Machine-learning estimates, not calculations

theta-Al2O3 (C2/m, monoclinic), C–Lu complex (C_O–Lu_Al)
functional: surrogate HSE06
pair binding energy for (C_O–Lu_Al)⁴⁺ formed from C_O⁴⁺ + Lu_Al⁰ (energy cost of separating the pair): 0.64 eV